Approximate values from a learned model for materials that may not exist (not simulated directly):

| compound | symmetry | method | predicted least direct gap [eV] |
|---|---|---|---|
| Cu2CoSnSe4 | C2 | ML-HSE06 | 1.08 |
| CdTiO3 | R3c | ML-r2SCAN | 3.11 |